Rough figures, taken from calculations and perturbed at random

4H-SiC, Al_Si-Si_C pair / approximate HSE06 (remark: Al_Si–Si_C(+5) may not be converged) / charge-conserving binding energy for Al_Si(0) + Si_C(+1) + 4 h⁺ → Al_Si–Si_C(+5) 2.12 eV